Estimated by a model fitted to DFT

Q: What does estimated DFT (r2SCAN) give for Se migration by the interstitial mechanism in BN [P63/mmc] (hexagonal, charge 0)?
A: The migration barrier is 0.12 eV.

Q: What does ML-estimated hybrid DFT (HSE06) give for the I-Be pair (I_O–Be_i) in monoclinic HfO2 [P2_1/c, #14]?
A: The association energy for neutral defects (> 0 is attractive) is 0.72 eV.

Task: estimate the ML-predicted DFT (r2SCAN) result for interstitial P diffusion in SiC [F-43m, #216] (3C, +3 charge state).
Answer: migration barrier 2.9 eV

Q: What does ML-estimated DFT (r2SCAN) give for interstitial Pd diffusion in GaN [P6_3mc, #186] (wurtzite, +3 charge state)?
A: The migration barrier is 1.22 eV.

Q: What does estimated hybrid DFT (HSE06) give for the Mn-Sb pair (MnAl–SbAl) in alpha-Al2O3 [R-3c, #167] (remark: shallow levels aren't counted)?
A: The charge-state transition level (3+/2+) referenced to the VBM is 1.32 eV.

Q: What does ML-predicted hybrid DFT (HSE06) give for C on Si's site next to Y on Si's site in α-quartz SiO2 [P3221]?
A: The association energy for (C_Si-Y_Si)^{+} formed from C_Si^{0} + Y_Si^{+} (> 0 is attractive) is 1.72 eV.

Task: estimate the ML-estimated hybrid DFT (HSE06) result for the Si-Na pair (Si_Be–Na_i) in wurtzite BeO [P6_3mc, #186].
Answer: association energy for (Si_Be-Na_i)^{+} formed from Si_Be^{0} + Na_i^{+} (> 0 is attractive) 0.57 eV

Q: What does ML-predicted hybrid DFT (HSE06) give for P on O's site next to Zn on Y's site in cubic Y2O3 [Ia-3] (remark: shallow levels aren't counted)?
A: The charge-state transition level (4+/2+) referenced to the VBM is 2.14 eV.

Q: What does ML-hybrid DFT (HSE06) give for Sb on Al's site next to Ta on Al's site in rhombohedral LaAlO3 [R-3c] (remark: shallow levels aren't counted)?
A: The charge-state transition level (2+/+) referenced to the VBM is 4.39 eV.

Task: estimate the ML-estimated hybrid DFT (HSE06) result for the Mg-Te pair (MgAl–TeAs) in zinc-blende AlAs [F-43m, #216].
Answer: association energy for E_F at the CBM (> 0 is attractive) 0.61 eV

Q: What does estimated hybrid DFT (HSE06) give for migration of the W_Zn–V_Zn pair in ZnS [F-43m, #216] (zinc-blende, -1 charge state)?
A: The migration barrier is 1.98 eV.

Task: estimate the surrogate hybrid DFT (HSE06) result for Sn on In's site next to interstitial Mn in bixbyite In2O3 [Ia-3] (remark: shallow levels aren't counted).
Answer: charge-state transition level (3+/2+) referenced to the VBM 1.56 eV

Task: estimate the estimated hybrid DFT (HSE06) result for the In-Co pair (In_Mg–Co_i) in B1 MgO.
Answer: association energy for (In_Mg-Co_i)^{+} formed from In_Mg^{+} + Co_i^{0} (> 0 is attractive) 0.17 eV

Q: What does surrogate DFT (r2SCAN) give for interstitial S diffusion in Al5Y3O12 [Ia-3d, #230] (garnet, -2 charge state)?
A: The migration barrier is 1.2 eV.

Q: What does ML-estimated hybrid DFT (HSE06) give for the Ga-Zr pair (GaSn–ZrSn) in rutile SnO2 [P4_2/mnm, #136]?
A: The association energy for (Ga_Sn-Zr_Sn)^{-} formed from Ga_Sn^{-} + Zr_Sn^{0} (> 0 is attractive) is 0.1 eV.

Task: estimate the ML-estimated DFT (r2SCAN) result for interstitial Ti diffusion in ZnSe [F-43m, #216] (zinc-blende, neutral).
Answer: migration barrier 1.08 eV

Q: What does ML-predicted hybrid DFT (HSE06) give for the Cd-Zr pair (Cd_Hf–Zr_i) in ZrHfO4 [Pc, #7] (modeled as an ordered alloy)?
A: The association energy for (Cd_Hf-Zr_i)^{3-} formed from Cd_Hf^{2-} + Zr_i^{-} (> 0 is attractive) is 0.78 eV.

Task: estimate the ML-hybrid DFT (HSE06) result for the Se-Sr pair (SeS–SrW) in tungstenite (WS2) [P6_3/mmc, #194] (remark: shallow levels aren't counted).
Answer: charge-state transition level (0/-) referenced to the VBM 0.5 eV

Q: What does ML-hybrid DFT (HSE06) give for the Ca-Re pair (CaGa–ReGa) in ZnGaInO4 [P2/m, #10] (modeled as an ordered alloy) (remark: shallow levels aren't counted)?
A: The charge-state transition level (2+/+) referenced to the VBM is 2.13 eV.

Task: estimate the ML-estimated DFT (r2SCAN) result for interstitial Au diffusion in Si3N4 [P6_3/m, #176] (β-phase, neutral).
Answer: migration barrier 0.25 eV

Q: What does estimated hybrid DFT (HSE06) give for the C-Sr pair (CO–SrGa) in beta-Ga2O3 [C2/m, #12]?
A: The association energy for E_F at the CBM (> 0 is attractive) is -1.19 eV.

Task: estimate the ML-hybrid DFT (HSE06) result for the Sr-Sr pair (SrMo–SrMo) in molybdenite (MoS2) [P6_3/mmc, #194].
Answer: association energy for (Sr_Mo-Sr_Mo)^{-} formed from Sr_Mo^{-} + Sr_Mo^{0} (> 0 is attractive) 1.52 eV

Q: What does ML-predicted hybrid DFT (HSE06) give for the S-Te pair (STe–TeCd) in cubic CdTe?
A: The association energy for E_F at midgap (> 0 is attractive) is 0.33 eV.

Task: estimate the ML-hybrid DFT (HSE06) result for interstitial Mn diffusion in Si [Fd-3m, #227] (diamond-cubic, +2 charge state).
Answer: migration barrier 0.84 eV

Q: What does ML-hybrid DFT (HSE06) give for the La-N pair (LaSr–NO) in antiferrodistortive TiSrO3 (remark: shallow levels aren't counted)?
A: The charge-state transition level (5+/4+) referenced to the VBM is 1.38 eV.

Q: What does ML-estimated hybrid DFT (HSE06) give for Se on O's site next to Y on La's site in hexagonal La2O3 [P-3m1] (remark: shallow levels aren't counted)?
A: The charge-state transition level (6+/4+) referenced to the VBM is 0.68 eV.

Task: estimate the ML-hybrid DFT (HSE06) result for substitutional P adjacent to a vanadium interstitial defect in diamond-cubic Ge [Fd-3m, #227].
Answer: association energy for (P_Ge-vanadium_i)^{2+} formed from P_Ge^{+} + vanadium_i^{+} (> 0 is attractive) -0.14 eV

Task: estimate the ML-estimated hybrid DFT (HSE06) result for the Au-S pair (AuC–SC) in C [Fd-3m, #227] (remark: shallow levels aren't counted).
Answer: charge-state transition level (0/-) under the CBM 2.37 eV

Q: What does ML-hybrid DFT (HSE06) give for interstitial Li next to interstitial Li in wurtzite ZnO [P63mc]?
A: The association energy for (Li_i-Li_i)^{2+} formed from Li_i^{+} + Li_i^{+} (> 0 is attractive) is -0.32 eV.

Task: estimate the ML-predicted DFT (r2SCAN) result for Br migration by the vacancy mechanism in Ni [Fm-3m] (fcc, on Ni's site, paired with a vacancy of Ni).
Answer: migration barrier 1.2 eV

Q: What does estimated DFT (r2SCAN) give for interstitial I diffusion in Sc2O3 [Ia-3, #206] (bixbyite, -1 charge state)?
A: The migration barrier is 1.71 eV.

Q: What does surrogate DFT (r2SCAN) give for migration of the Bi_Au–V_Au pair in Au [Fm-3m, #225] (fcc)?
A: The migration barrier is 0.78 eV.